{"formula": "tetragonal Ta2Co4ZnSn", "sg": "P4/mmm", "xc": "ML-HSE06", "energy of formation [eV/atom]": -0.2}